Compound, Symmetry, Case, Method, Remark, Result
"film of hexagonal Ti₂InN (0001) on trigonal SiO₂ (101̄1), lattice match 2", -, -, ML-r2SCAN+rVV10, this method failed a lab check, work of separation 3.3 J/m²
bilayer of phosphorus in the group 64 structure, -, -, ML-r2SCAN+rVV10, this method failed a lab check, work of separation 0.37 J/m²
K₂TlGaSn₄, Pc, temperature: 300, ML-DFT-r2SCAN, -, mean lattice thermal conductivity with one isotope of each element at 300 K by the Boltzmann equation in r2SCAN 0.6 W/(m K)
DyCu₄In, F4̄3m, -, ML-r2SCAN+rVV10, 4f levels left out, estimated band gap 0.0 eV